Rough figures, taken from calculations and perturbed at random.

Density functional theory with approximate HSE06 hybrid DFT puts the (0/2−) defect level above the top of the valence band for C on N's site next to interstitial H in wurtzite AlN (P63mc) at 4.62 eV.
With the approximate PBE0 functional, the (0/1−) defect level above the top of the valence band for Hf on La's site next to interstitial H in hexagonal La2O3 (P-3m1) (remark: a level of Hf_La–H_i(-1) may be missing) works out to about 5.78 eV.
The approximate r2SCAN meta-GGA prediction for the (4+/2+) defect level above the top of the valence band of the N_{O}–Ga_{i} pair in β-gallia (No. 12) (remark: N_O–Ga_i(+4) may not be converged) is -0.4 eV.
Q: What is the approximate HSE06 hybrid DFT (0/2−) defect level above the top of the valence band for the F_{O}–H_{i} pair in quartz-type germanium oxide (remark: F_O–H_i(-2) has rearranged away from the named sites; the host may rearrange around F_O–H_i(-2); at or just beyond a band edge in HSE06)? A: about 6.1 eV.
With approximate HSE06 hybrid DFT, the (2−/3−) defect level above the top of the valence band for the v_{Ge}–v_{Si} pair in zinc blende GeSi (alloy with ordered site occupancy) (remark: v_Ge–v_Si can rearrange into a lower defect) is 0.81 eV.
Using approximate HSE06 hybrid DFT, we find that the (2−/3−) defect level above the top of the valence band for the C_{O}–Ti_{Hf} pair in HZO (No. 7, alloy with ordered site occupancy) (remark: some electrons of C_O–Ti_Hf(-3) may be the host's own) is about 5.1 eV.
For a system consisting of Sn on C's site next to Sn on C's site in C (Fd-3m) (remark: Sn_C–Sn_C(+2) may not be converged; Sn_C–Sn_C(+1) may not be converged), the approximate r2SCAN meta-GGA (2+/1+) defect level above the top of the valence band is 0.22 eV.
Going by approximate HSE06 hybrid DFT, the (1+/2−) defect level above the top of the valence band for the C_{O}–Hf_{Zr} pair in monoclinic zirconium oxide (No. 14) should be 3.14 eV.
The approximate PBE0 data give the (0/1−) defect level above the top of the valence band for the In_{Hf} defect in monoclinic hafnium dioxide as about 0.63 eV.
Question: For the N_{O}–H_{i} pair in hafnon (hafnium orthosilicate), what is the (2+/0) defect level above the top of the valence band in approximate r2SCAN meta-GGA? Answer: about -0.18 eV.
Method: approximate PBE0; property: (1+/1−) defect level above the top of the valence band; structure: the Ca_{La}–N_{O} pair in rhombohedral perovskite lanthanum aluminum oxide (remark: the host may rearrange around Ca_La–N_O(+1)); value: 2.68 eV.
